Machine-learning estimates, not calculations

Crystal & Method & Remark & Work of interfacial separation [J m-2] \\
\hline
LaMg(100) [Pm-3m]/BiCuS2(001) [Pnma] & estimated r2SCAN+rVV10 & this method failed a lab check: work of separation & 3.36 \\
NbRh3(110) [Pm-3m]/SrMg(100) [Pm-3m] & estimated r2SCAN+rVV10 & - & 3.33 \\